| Crystal | Symmetry | Case | Theory | Remark | VBM depth below vacuum [eV] |
|---|---|---|---|---|---|
| Ca5ZnO6 | C2/m, no. 12 | (1 3 1) slab, from the bulk band edges | ML-hybrid DFT (HSE06) | - | 5.2 |
| K2Cd2Te3 | P41212 | (100) surface, from the bulk band edges | ML-hybrid DFT (HSE06) | - | 4.8 |
| Sr3Ga2As4 | C2/c, no. 15 | (1 1 0) slab, from the bulk band edges | ML-DFT (r2SCAN) | - | 3.5 |
| K2AgAlSb2 | Ibam, no. 72 | (0 1 0) slab, from the bulk band edges | ML-r²SCAN+rVV10 | - | 2.1 |
| ScCo(CN)6 | P6_3/mmc, no. 194 | (0001) slab, from the bulk band edges | ML-hybrid DFT (HSE06) | - | 9.1 |
| Tm2O2S (thulium oxysulfide) | P-3m1, no. 164 | (01-14) slab, from the bulk band edges | ML-hybrid DFT (HSE06) | 4f levels left out | 6.1 |
| Na6Ca3La2Si2O19 | Pmna | (010) surface, from the bulk band edges | ML-hybrid DFT (HSE06) | - | 4.9 |
| Sr2SnP2 | P2_1/c, no. 14 | (0 1 0) slab, from the bulk band edges | ML-r²SCAN+rVV10 | - | 3.4 |
| BaPdSe2 | Cmcm | (001) surface, from the bulk band edges | ML-hybrid DFT (HSE06) | - | 4.9 |
| Be3As2 (beryllium arsenide) | P-4m2, no. 115 | (1 1 2) slab, from the bulk band edges | ML-hybrid DFT (HSE06) | - | 5.0 |
| YTiF7 | Pmmn, no. 59 | (0 0 1) slab, from the bulk band edges | ML-hybrid DFT (HSE06) | - | 11.7 |
| Na2CrS4 | P-42m, no. 111 | (0 0 1) slab, from the bulk band edges | ML-hybrid DFT (HSE06) | - | 6.0 |
| ferric orthophosphate-II | - | (1 3 0) slab, from the bulk band edges | ML-r²SCAN+U | - | 8.2 |
| Mg15Ge4Se13S6 | R3m, no. 160 | (20-25) slab, from the bulk band edges | ML-r²SCAN+rVV10 | - | 4.7 |
| Ga2Se5 | I4/m | (110) surface, from the bulk band edges | ML-r²SCAN+rVV10 | - | 5.7 |
| SrHf4(PO4)6 | R-3, no. 148 | (0001) slab, from the bulk band edges | ML-hybrid DFT (HSE06) | - | 9.0 |